ZrHf2NiRh2Cu3 (Amm2); ML-r2SCAN meta-GGA; daylight transmittance of a 10 nm film 22.0 %